# Approximate values from a learned model

1. Pd5RhSc6 (Cmmm): ML-r²SCAN formation energy -0.94 eV per atom
2. TiAl(101) deposited on ZnF2(100): ML-r²SCAN+rVV10 with HSE06 band edges electron Schottky barrier 1.12 eV
3. Bi2HgLa (001) (P4/mmm): ML-r²SCAN+rVV10 γ_surf 0.70 J/m2
4. Ga2MgSe4 (Fd-3m), P(Ga) defect: ML-DD-RSH-CAM (remark: further charges may be stable) (+/0) charge transition level above the VBM 1.27 eV
5. Sr3InN (Pm-3m): ML-HSE06 predicted VBM–CBM gap 0.00 eV
6. cubic Dy2O3, H(i) defect, in the growth limit that most favours this defect: ML-r²SCAN with HSE06 band edges (remark: further charges may be stable) formation energy with the Fermi level at midgap 0.94 eV
7. amorphous Mo39Fe38Ga23 oxide: ML-r²SCAN with HSE06's shift (remark: a learned potential made the glass; this method failed a lab check) predicted Tauc-plot optical bandgap 3.94 eV
8. AlBr3H4N2V4 (P-1): ML-HSE06 predicted VBM–CBM gap 1.64 eV
9. glassy Se0.4Te0.4In0.15Sn0.05: ML-r²SCAN (remark: a learned potential made the glass) static relative permittivity 25.7
10. B2Li3O9SbSr2 (P2_1/m): ML-HSE06 predicted VBM–CBM gap 5.40 eV
11. ML GeSe contacted by HfTe2: ML-r²SCAN+rVV10 with HSE06 band edges (remark: this method failed a lab check) electron Schottky barrier 1.58 eV
12. MnSc2HfS6 (R3), at 300 K: ML-r²SCAN κ_L (isotopically pure) 2.90 W/(m·K)
13. NaO32W12Y5 (Pm-3m): ML-r²SCAN bulk modulus 213 GPa
14. As6HgSi3Zn2 (001) (I2_12_12_1): ML-r²SCAN γ_surf 0.73 J/m2
15. Ba2ZnRhO6 (Cmcm): ML-r²SCAN bulk modulus 120 GPa
16. SrIO3 (Pm-3m): ML-GGA-PBEsol resistivity ρ at 300 K 31.9 μΩ·cm
17. Hf2N2Se (C2/c): ML-r²SCAN electron effective mass m* 0.64 m_e
18. SnO2 (P42/mnm), In on Sn's site: ML-r²SCAN (remark: further charges may be stable) (0/−) charge transition level above the VBM 0.65 eV
19. amorphous Si35Zr31Al28Ti6 oxide: ML-r²SCAN with HSE06's shift (remark: a learned potential made the glass; this method failed a lab check) predicted Tauc-plot optical bandgap 4.80 eV
20. AlGa3Sb4 (P-43m), Ti(Ga) defect: ML-r²SCAN+rVV10 with HSE06 band edges (remark: further charges may be stable) (+/0) charge transition level above the VBM 0.14 eV
21. Sr3V6O6N8 (P-3), O vacancy: ML-HSE06 (remark: further charges may be stable) (+/0) charge transition level above the VBM 2.05 eV
22. Cmcm Zr3AlN(001) on R32 Ga7Te10(01-12): ML-r²SCAN+rVV10 with HSE06 band edges (remark: this method failed a lab check) electron Schottky barrier 0.75 eV
23. Ca2N/diamond(001) interface: ML-r²SCAN with HSE06 band edges (remark: this method failed a lab check) electron Schottky barrier 4.24 eV
24. GaAs0.1875Sb0.8125/AlAs0.9375Sb0.0625 on Al0.5Ga0.5As(001): ML-HSE06 + SOC (remark: this method failed a lab check) hole barrier from the first layer into the second layer 1.42 eV